Output of a DFT surrogate for known or invented materials.

InAsP (P fraction 0.875)/InAsSb (Sb fraction 0.9375) heterojunction, strained to InP (110) / ML-HSE06 + spin-orbit coupling (remark: this method failed a lab check) / valence band offset (InAs0.125P0.875 relative to InAs0.0625Sb0.9375): -1.50 eV
Si0.5625Ge0.4375/Si0.21875Ge0.78125 on GaAs(110) / ML-HSE06 + spin-orbit coupling (remark: this method failed a lab check) / valence band offset (Si0.5625Ge0.4375 relative to Si0.21875Ge0.78125): -0.20 eV
InGaAs (In fraction 0.125)/GaPSb (Sb fraction 0.4375) heterojunction, strained to GaAs (110) / ML-HSE06 + spin-orbit coupling (remark: this method failed a lab check) / valence band offset (In0.125Ga0.875As relative to GaP0.5625Sb0.4375): -0.24 eV
ZnCdSe (Zn fraction 0.5)/InAs heterojunction, strained to GaAs (110) / ML-HSE06 + spin-orbit coupling (remark: this method failed a lab check) / valence band offset (Zn0.5Cd0.5Se relative to InAs): -1.09 eV